Estimated by a model fitted to DFT

| Crystal | Theory | Remark | Ideal work of separation [J m⁻²] |
|---|---|---|---|
| HfRu (111)/rhombohedral Al2O3 (0001) stack | estimated r2SCAN+rVV10 | this method failed a lab check: work of separation | 3.45 |
| P-3m1 Ta2C(0001) on P63mc MoN(11-20) | estimated r2SCAN+rVV10 | - | 4.57 |
| WB (001)/Y2C (0001) stack | estimated r2SCAN+rVV10 | - | 3.57 |
| Na (110)/V3S (101) stack | estimated r2SCAN+rVV10 | - | 1.14 |
| Pm-3m TaIr3(110) on P63/mmc LaSeF(10-10) | estimated r2SCAN+rVV10 | this method failed a lab check: work of separation | 1.14 |
| MoSi2 (101)/Mo2C (101) stack | estimated r2SCAN+rVV10 | - | 4.03 |
| Cu15Si4 (100)/Pb (100) stack | estimated r2SCAN+rVV10 | - | 1.61 |
| Ca3PN (110)/InS (010) stack | estimated r2SCAN+rVV10 | - | 1.04 |
| In (101)/TmAu (111) stack | estimated r2SCAN+rVV10 | - | 2.08 |
| Zr5Te6 (10-10)/W2C (101) stack | estimated r2SCAN+rVV10 | - | 2.78 |
| ScRh3 (111)/InGaO3 (0001) stack | estimated r2SCAN+rVV10 | this method failed a lab check: work of separation | 2.5 |
| ThOTe (001)/ZnSnSb2 (100) stack | estimated r2SCAN+rVV10 | - | 0.18 |